Estimates, from a fitted model

Columns: ML-estimated high-frequency relative permittivity; ML-estimated Debye temperature [K]; ML-estimated average volume per atom [Å³]
Ba2Cu(ClO)2 (I4/mmm) 4.4 262 20.0
NaGaS2 4.2 265 22.3
Fe2S3 12 376 15.86
Br4Cl6Eu2Ti 3.8 152 29.4
P2Se6Sn 9 172 26.0
kesterite-type Ag2GeSe4Zn 7.4 196 24.4
YH3Br3N 3.4 191 19.84
Tb2HgO4 4.3 275 15.24
orthorhombic perovskite CeMnO3 6.2 435 12.07
F11FeSc3 2.2 463 13.71
Sb2SeSn2Te4 37 173 30.9
KN2.7O0.3 2.5 281 16.29
RbAl2F7 1.9 473 12.78
Cr2S4Sr 7.0 335 19.70